We used a machine-learned model to estimate what the named method would give for every value below; these are not calculations or measurements. Some random noise has been added.

For W_Cu-C_i in cuprite Cu2O, the association energy (neutral defects, > 0 is attractive) at the surrogate HSE level of theory is 3.0 eV.
For the Fe–Cd complex (Fe_{Be}–Cd_{Be}) in wurtzite BeO (P6_3mc), we find the surrogate HSE Eb (energy released on pairing) for neutral pair from neutral constituents to be about 1.1 eV.
Modelling La_Ti–Vac_O in rutile titanium dioxide with surrogate HSE, one finds that the binding energy Eb (> 0 is attractive) for neutral defects is 3.69 eV.
We consider the Mo$_{Ti}$–As$_{O}$ complex in rutile titania (P4$_2$/mnm), for which the surrogate HSE pairing energy for neutral pair from neutral constituents (isolated defects minus complex) is about -0.2 eV.
The surrogate HSE data give the binding energy Eb (positive = bound) for neutral defects for Si on P's site next to interstitial Ti in zinc-blende InP (F-43m) as 1.9 eV.
The surrogate HSE data give the pair stabilization energy (energy saved by combining two neutral defects into a neutral complex) for a single N atom replacing S as a nearest neighbour of an extra Ni atom on the monolayer in 1L WS2 as 2.5 eV.
Note that the surrogate HSE binding energy (positive if they attract) (between neutral defects) for a pair made of a Cu interstitial defect and a S interstitial defect in GaP (gallium phosphide) is 1.65 eV.
Q: What is the surrogate HSE binding energy (positive if they attract) (between neutral defects) for a vacancy of Cd next to interstitial O in zinc-blende CdTe (F-43m)? A: 0.3 eV.
The surrogate HSE prediction for the Eb (energy released on pairing) for neutral defects of a V_O-Cu_Si pair in HfSiO4 (hafnium silicate) (#141) is 5.9 eV.
For a vacancy of F next to Al on Ca's site in CaF2 (Fm-3m), surrogate HSE gives the association energy (positive means attraction) for neutral defects as 0.09 eV.
The entry for the complex formed by barium on the calcium site and molybdenum on the calcium site in fluorite CaF$_{2}$ records the surrogate HSE pairing energy for neutral defects (isolated defects minus complex) as 1.6 eV.
Within surrogate HSE, the binding energy of the complex (neutral pair from neutral constituents, energy cost of separating the pair) for a Ca_Ga-C_N pair in alpha-gallium nitride comes to about 0.3 eV.
Next is the Zn adatom paired with the C_W substitutional defect at nearest-neighbour distance in 1L WSe2, where surrogate HSE puts the pair binding energy (energy of the isolated neutral defects minus that of the neutral pair) at about 3.6 eV.
The surrogate HSE data give the pair binding energy (neutral charge states, negative if unbound) for 1L MoS2 containing an extra N atom on the monolayer and substitutional Hf on the Mo site as nearest neighbours as about 1.31 eV.
